Formula  Space group  System  Functional  Result
Ba1 F1 Hg1 P1(100)  P4/nmm, #129  from the bulk band edges  ML-HSE06  ionization potential (IP) 3.91 eV
Hf3 Lu4 S12(001)  C2/m, #12  -  an ML model of the study of adsorption in HSE06+D4 (starting from r²SCAN's structures)  ΔE_ads of S (HSE06-D4) 0.58 eV